The numbers that follow are not calculations or measurements: all are machine-learned estimates of what the specified method would give. Some random noise has been added.

Note on an interface between VGe2 and Si(001) containing Bi substituting for Si (remark: an idealized interface): minimum segregation energy (interface minus semiconductor interior, at the most favourable site) with ML-predicted r2SCAN is about -1.5 eV.
According to ML-predicted r2SCAN, the interface segregation energy (referenced to the dopant inside the semiconductor, negative if the best interface site attracts it) for interstitial Pt at the Si(110) face beneath a layer of RhSi (remark: an idealized interface) equals -2.2 eV.
Entry for an extra Li atom between lattice sites at the CoSi/Si(111) interface (remark: an idealized interface): ML-predicted r2SCAN solute segregation energy (energy with the dopant at its preferred interface site less that with it in the semiconductor) = about -1.2 eV.
Here the dopant segregation energy for Au at an interstitial site at the plane of contact between Cr3Si (A15) and SiGe(001) (remark: an idealized interface) is given by ML-predicted r2SCAN as -2.19 eV.
ML-predicted r2SCAN puts the solute segregation energy (energy with the dopant at its preferred interface site less that with it in the semiconductor) for interstitial Mn placed at the VGe2 (CrSi2 type)-on-Si(111) interface (remark: an idealized interface) at about -2.2 eV.
The ML-predicted r2SCAN segregation energy (energy change on moving the dopant from inside the semiconductor to its most stable interface site) for a single S atom replacing Si at the junction of GdSi and Si(110) (remark: an idealized interface) is -4.4 eV.
The table lists the ML-predicted r2SCAN dopant segregation energy (best interface site relative to the semiconductor interior, negative if the interface is preferred) for interstitial Mo at the interface of Si(110) with an overlayer of FeCo2Si (remark: an idealized interface) as about -2.6 eV.
The ML-predicted r2SCAN data give the interface segregation energy (lowest-energy interface site minus semiconductor bulk site) for interstitial Na in the interfacial region of ScSi/Si(111) (remark: an idealized interface) as -0.17 eV.
The short answer is that the ML-predicted r2SCAN dopant segregation energy (positive if the dopant prefers the semiconductor interior to every interface site) for the Ge-on-Si substitution at an interface site in the Mo2C/Si(110) stack (remark: an idealized interface) is -0.13 eV.
For a system consisting of the Al_Si substitutional defect at the junction of amorphous Tm0.7Al0.3O0.91N0.39 and SiGe3(001) (remark: an idealized interface; a learned potential made the glass), the ML-predicted r2SCAN solute segregation energy (energy with the dopant at its preferred interface site less that with it in the semiconductor) is 0.1 eV.
ML-predicted r2SCAN energy of segregation (dopant at the optimal interface site minus dopant in the semiconductor) for substitutional Ga on the Ge site at the boundary between Ge(110) and a film of ZrGe (remark: an idealized interface): -0.36 eV.
At the ML-predicted r2SCAN level, the interfacial segregation energy for an interface between amorphous CaO and Si(001) containing an interstitial Na atom (remark: an idealized interface; a learned potential made the glass) is -2.3 eV.
The ML-predicted r2SCAN value of the interfacial dopant segregation energy for one Ni atom in an interstitial position at the interface of amorphous Y0.8Sr0.2O1.4 on Si(001) (remark: an idealized interface; a learned potential made the glass) is about 0.1 eV.
Our ML-predicted r2SCAN estimate of the interfacial dopant segregation energy for a substitutional Ga atom at the Ge(001) face beneath a layer of Mo3Si (remark: an idealized interface) is -0.7 eV.
Using ML-predicted r2SCAN, we find that the bulk-to-interface segregation energy for an extra Sc atom between lattice sites at the amorphous Si0.7Ge0.3O2/Si(001) interface (remark: an idealized interface; a learned potential made the glass) is -4.3 eV.
With ML-predicted r2SCAN, the minimum segregation energy (interface minus semiconductor interior, at the most favourable site) for a single Mn interstitial at the interface between Mg and SiGe(110) (remark: an idealized interface) is -1.2 eV.
